Surrogate-model predictions for real and hypothetical materials

Calculations on AlP1−xSbx (x = 0.3125)/In0.25Al0.375Ga0.375As0.375P0.625, coherently strained to (001)-oriented In0.25Ga0.75As with ML-HSE06+SOC (remark: this method failed a lab check) yield a barrier height for holes going from AlP0.6875Sb0.3125 to In0.25Al0.375Ga0.375As0.375P0.625 of 0.17 eV.
With ML-HSE06+SOC, we obtain for In0.625Al0.1875Ga0.1875As/AlAs1−xSbx (x = 0.3125), coherently strained to (001)-oriented In0.0625Al0.375Ga0.5625As (remark: this method failed a lab check) a barrier height for holes going from In0.625Al0.1875Ga0.1875As to AlAs0.6875Sb0.3125 of 0.06 eV.